Surrogate-model predictions for real and hypothetical materials

* Rh<sub>2</sub>Pd<sub>8</sub>Ni<sub>4</sub>ZnTa<sub>3</sub> (P4mm, #99): ML-r2SCAN meta-GGA formation enthalpy -0.37 eV/atom
* Na4Al3B2Au6O10 (P4/nmm): ML-r2SCAN+U formation enthalpy -1.92 eV/atom